This document contains no calculations or measurements, only machine-learned estimates of what each named method would give. Some random noise has been added.

ML-r2SCAN+rVV10 puts the relaxed work of adhesion for a layer of Li(110) on a substrate of AlN(11-20) (wurtzite structure) with 11.2 atoms/nm² of N sandwiched between them (remark: this method failed its lab check) at about 0.7 J/m2.
The ML-r2SCAN+rVV10 relaxed work of separation (impurity left on the energetically preferred surface) for a layer of Ag(001) on a substrate of Ti-ended Ti5Si3(0001) (Mn5Si3 structure) with C at 12.5 atoms per nm² sandwiched between them (remark: this method has passed no lab check, and failed one on pairs that react) is 1.3 J/m².
[ML-r2SCAN+rVV10] The relaxed separation work for Pd(111) on α-MoB-type MoB(112) with 9.5e14 Mg atoms per square centimetre trapped beneath the film (remark: this method has passed no lab check, and failed one on pairs that react) is 2.6 J/m2.
ML-r2SCAN | Sb(0001) on FeSi-type CoSi(001) with 7.8 atoms of N per square nanometre where the two meet (remark: not checked against measurements) | relaxed work of adhesion | 0.1 J/m2
Question: For a layer of La(111) on a substrate of Hf-ended SrHfO3(010) (orthorhombic perovskite structure) with a sheet density of 1.1e15 H atoms per cm² sandwiched between them (remark: this method failed a lab check: a work of adhesion's change between two substrates), what is the relaxed work of separation in ML-r2SCAN+rVV10? Answer: 1.39 J/m2.
Checked the ML-r2SCAN work of separation (relaxed separated slabs minus the joined interface, per unit area, with the impurity on its preferred side) for Bi(0001) deposited over Ti at 1.86 monolayer coverage on MnP-type NiSi(011) (remark: not checked against measurements) and got 1.88 J/m2.
For In(101) deposited over F at a coverage of 1.25 ML on HfN(001) (rock salt structure) (remark: this method has passed no lab check, and failed one on pairs that react), the relaxed separation work expected from ML-r2SCAN+rVV10 is 0.7 J/m2.
In this work, the interfacial work of separation for the In(101)/Nb-ended aluminium diboride-type NbB2(0001) stack with 4.0e14 Ti atoms per square centimetre between the layers (remark: not checked against measurements) at the ML-r2SCAN level is 3.5 J/m².
The short answer is that the ML-r2SCAN+rVV10 relaxed separation energy per unit area for Al-ended Ta2AlC(0001) (211 MAX structure) coated with In(101), with H at a coverage of 0.60 ML at the boundary (remark: this method has passed no lab check, and failed one on pairs that react) is 1.1 J/m2.
Note that the ML-r2SCAN+rVV10 interfacial work of separation (both surfaces relaxed, impurity retained by the one that binds it more strongly) for the Ir(111)/baddeleyite-type HfO2(111) junction incorporating 10.3 atoms/nm² of O (remark: this method failed a lab check: a work of adhesion's change between two substrates) is 0.26 J/m².
When the Ca(111)/rock salt-type TiN(110) interface after the addition of H at an areal density of 5.0 nm^-2 (remark: this method has passed no lab check, and failed one on pairs that react) is treated with ML-r2SCAN+rVV10, the work of separation (relaxed separated slabs minus the joined interface, per unit area, with the impurity on its preferred side) is 2.76 J/m².
Evaluating the film-substrate work of separation (including relaxation, with the impurity remaining on the surface where it is more stable) for an overlayer of Pd(111) on WC-ended W2C(110) (ζ-Fe2N structure) with an amount of Cl equivalent to 0.41 ML at the buried interface (remark: this method has passed no lab check, and failed one on pairs that react) with ML-r2SCAN+rVV10 gives 0.59 J/m².
ML-r2SCAN | a layer of Al3Sc(111) on a substrate of CrB-type NbB(010) with B impurities at 4.8e14 cm⁻² sandwiched between them (remark: not checked against measurements) | relaxed work of separation (cost per unit area of detaching the film, with the impurity on the more favourable face) | 3.24 J/m²
